Output of a DFT surrogate for materials that may not exist (not calculations):

According to ML-DFT-r2SCAN, LiCaAl3V2Si4O16 (space group P-1) has an elastic modulus (E) of 178 GPa.